At the ML-r²SCAN with HSE06 band edges level, Pt on S's site in AgInS2 (space group R-3m) (in the growth that favours it most) (remark: further charges may be stable) shows a midgap formation energy of 1.94 eV.